Values estimated by a neural network for real and hypothetical materials.

compound  space group  case  functional  ionization potential [eV]
tetragonal Al2 Be1 Ge1 N4(110) slab  I4̄2m  from the bulk band edges  ML-r2SCAN meta-GGA  6.5
monoclinic Ba2 O2 Sn1 Te2(100) slab  P2₁/m  from the bulk band edges  ML-HSE06 hybrid DFT  4.8
monoclinic Cs1 F6 H3 K2(101̄) slab  C2  from the bulk band edges  ML-HSE06 hybrid DFT  9.0
monoclinic As1 Se2(201) slab  C2  from the bulk band edges  ML-HSE06 hybrid DFT  5.7
tetragonal Ge1 O5 Sr3(101) slab  I4/mcm  from the bulk band edges  ML-HSE06 hybrid DFT  5.6
Sr3MoO6  R-3  (21-34) surface, from the bulk band edges  ML-HSE06 hybrid DFT  5.6
cubic rubidium fluoride(100) slab  Fm3̄m  from the bulk band edges  ML-HSE06 hybrid DFT  7.2
orthorhombic Bi1 F1 Mg2 O3(210) slab  Pnma  from the bulk band edges  ML-r2SCAN meta-GGA  5.7
tetragonal F4 Mg1 Rb2(001) slab  I4/mmm  from the bulk band edges  ML-HSE06 hybrid DFT  7.3
Sr3Si2As4  P21/c  (11-3) surface, from the bulk band edges  ML-HSE06 hybrid DFT  4.2
Ba3SrPd2O8  Pmmn  (102) surface, from the bulk band edges  ML-HSE06 hybrid DFT  4.7
MgZnO2  I-42d  (102) surface, from the bulk band edges  ML-r2SCAN+rVV10  6.1
tetragonal As1 Ga2 N1(102) slab  I4̄2d  from the bulk band edges  ML-HSE06 hybrid DFT  5.4
Rb2MgBr4  I4/mmm  (116) surface, from the bulk band edges  ML-r2SCAN meta-GGA  6.5
monoclinic Ca1 Cl1 O2 Sb1(301̄) slab  C2  from the bulk band edges  ML-HSE06 hybrid DFT  6.4
LiAlSi  F-43m  (110) surface, from the bulk band edges  ML-HSE06 hybrid DFT  4.0
BiSb3Se6  P21/m  (10-1) surface, from the bulk band edges  ML-r2SCAN+rVV10  5.0
tetragonal ordered Ba₀.₅Sr₂.₅As₀.₅P₁.₅(103) slab  P4̄2m  from the bulk band edges  ML-HSE06 hybrid DFT  3.0
Cs4Sr3ZrGeO9  C2/c  (110) surface, from the bulk band edges  ML-r2SCAN meta-GGA  2.9
monoclinic C₂₀H₁₃IO₂S(100) slab  P2₁  from the bulk band edges  ML-r2SCAN meta-GGA  5.2
Ba3Ti2O7  I4/mmm  (101) surface, from the bulk band edges  ML-HSE06 hybrid DFT  4.9
orthorhombic Fe₂Se₂O₆·2H₂O(001) slab  Pnma  from the bulk band edges  ML-HSE06 hybrid DFT  5.6
tetragonal Ag7 B1 S10 Sb7 Sc1(001) slab  I4̄2d  from the bulk band edges  ML-HSE06 hybrid DFT  5.4
hexagonal ordered In₀.₂₅Al₀.₇₅N(112̄0) slab  P6₃mc  from the bulk band edges  ML-HSE06 hybrid DFT  6.2
Ba2ScGaTe5  Cmc21  (100) surface, from the bulk band edges  ML-HSE06 hybrid DFT  4.8
triclinic Li1 Rb2 Sn4(11̄0) slab  P1̄  from the bulk band edges  ML-r2SCAN meta-GGA  3.0
Tl2Ca2O7  P-1  (100) surface, from the bulk band edges  ML-r2SCAN meta-GGA  5.7
hexagonal Cs1 N3 O2 Sc4(202̄3) slab  P6₃/mmc  from the bulk band edges  ML-r2SCAN+rVV10  3.1
orthorhombic Cs2 Se7 Te1 U1(110) slab  Ama2  from the bulk band edges  ML-HSE06 hybrid DFT  5.2
orthorhombic zinc metatitanate(102) slab  Amm2  from the bulk band edges  ML-r2SCAN meta-GGA  6.9
trigonal F6 Na2 W1(101̄0) slab  P3̄m1  from the bulk band edges  ML-HSE06 hybrid DFT  4.9
trigonal O3 Rb2 Se1(202̄1) slab  P321  from the bulk band edges  ML-r2SCAN meta-GGA  4.9